Neural-network predictions for materials that may not exist (not first-principles results).

MnAlZrO$_{5}$ in Cc | ML-r²SCAN+U | magnetisation: 0.005 T
CrPd$_{2}$Ir in I4/mmm | ML-DFT-r2SCAN | magnetisation: 0.012 T